Surrogate-model predictions

ML-predicted HSE06 predicts that one Na atom in an interstitial position as a nearest neighbour of a single O vacancy in baddeleyite-type HfO2 has a pair binding energy at total charge +3 of -0.13 eV.